Task: estimate the ML-r2SCAN result for Al₃Au₂RhZr₃ (space group P6̄2m, No. 189).
Answer: reflectance dip wavelength 472 nm

Task: estimate the ML-r2SCAN result for CoPdAu2 (space group P4/mmm).
Answer: reflectance dip wavelength 490 nm

Task: estimate the ML-r2SCAN result for ZrCo4Ir (space group F-43m).
Answer: reflectance dip wavelength 504 nm

Task: estimate the ML-r2SCAN result for Mn₂PdV₃ (space group P4/mmm, No. 123).
Answer: reflectance dip wavelength 477 nm

Task: estimate the ML-r2SCAN result for BiTa₄ (space group I4₁/amd, No. 141).
Answer: reflectance dip wavelength 454 nm

Q: What does ML-r2SCAN give for CaCu₁₀Ga₁₁ (space group P4/mmm, No. 123)?
A: The reflectance dip wavelength is 565 nm.

Task: estimate the ML-r2SCAN result for Cd₃O₈SnZr₈ (space group I4/mmm, No. 139).
Answer: reflectance dip wavelength 587 nm

Q: What does ML-r2SCAN give for Al₂NbPd (space group P4/mmm, No. 123)?
A: The reflectance dip wavelength is 486 nm.